These calculated values have been blurred a little, so none is exact.

For the O-for-As or O-for-P substitution at the heterointerface of In0.5Al0.5As on (001)-oriented InP (1.43×10¹⁴ per cm²), the segregation energy from bulk InP expected from approximate r2SCAN meta-GGA is -0.32 eV.
For the segregation energy from bulk GaN for substitutional Bi on the N site at the AlN/GaN(0001) interface (2.85×10¹⁴ per cm²), the approximate r2SCAN meta-GGA value is 0.0 eV.
In the case of sulfur substituted for germanium or silicon at the interface of Ge grown on Si(110) (0.8×10¹⁴ per cm²), the solute segregation energy ΔE_seg referenced to a bulk-like site in Ge from approximate r2SCAN meta-GGA is about 0.08 eV.
For a system consisting of H_i at the Ge/Si(110) heterointerface (1.59×10¹⁴ per cm²), the approximate HSE06 hybrid DFT solute segregation energy ΔE_seg referenced to a bulk-like site in Si is 0.1 eV.
Based on approximate r2SCAN meta-GGA, the solute segregation energy ΔE_seg referenced to a bulk-like site in Si for an interfacial Te_Ge or Te_Si defect in the Si0.5Ge0.5/Si(110) heterostructure (1.19×10¹⁴ per cm²) (remark: the alloy is an ordered stand-in) is estimated at about -0.05 eV.
